Estimates for ideal, clean interfaces

According to estimated r2SCAN+rVV10, P4132 Ta3Al2C(100) on P4132 Mo3Al2C(100) has a work of separation per unit area of 5.51 J/m2.
According to estimated r2SCAN+rVV10, P63/mmc NiAs(10-10) on Fm-3m HgPo(110) has a work of separation per unit area of 1.11 J/m2.
According to estimated r2SCAN+rVV10, Nb(110) on Ta-ended TaB2(0001) (aluminium diboride structure) (remark: this method has passed no lab check, and failed one on pairs that react) has an interface separation energy of 5.4 J/m2.
According to estimated r2SCAN+rVV10, Pm-3m HoHg(110) on I41/amd YVO4(110) (remark: this method failed a lab check: work of separation) has a work of separation per unit area of 1.63 J/m2.
According to estimated r2SCAN+rVV10, Fd-3m LaRh2(110) on Pm-3m HoHg(110) has a work of separation per unit area of 3.07 J/m2.
According to estimated r2SCAN+rVV10, a La(001)/IrO2(110) (rutile structure) stack (remark: this method has passed no lab check, and failed one on pairs that react) has an interface separation energy of 5.18 J/m2.
According to estimated r2SCAN+rVV10, a Pb(111)/TaB(101) (CrB structure) stack (remark: this method has passed no lab check, and failed one on pairs that react) has an interface separation energy of 1.96 J/m2.
According to estimated r2SCAN+rVV10, CuAlSe2(110) (I-42d) with a La2Zr2O7(110) (Fd-3m) overlayer has a work of separation per unit area of 0.89 J/m2.
According to estimated r2SCAN+rVV10, P-6m2 MoC(10-10) on Pnnm RuAs2(101) (remark: this method failed a lab check: work of separation) has a work of separation per unit area of 3.36 J/m2.
According to estimated r2SCAN+rVV10, I4/mcm KN3(100) on I41/amd CaCrO4(100) has a work of separation per unit area of 0.73 J/m2.
According to estimated r2SCAN+rVV10, BaAgSb(10-10) (P6_3/mmc) with a NbAu2(10-10) (P6/mmm) overlayer (remark: this method failed a lab check: work of separation) has a work of separation per unit area of 1.52 J/m2.
At the estimated r2SCAN+rVV10 level, Pmmn Cu3Sn(001) on I4/mcm V5Si3(110) shows a work of separation per unit area of 3.08 J/m2.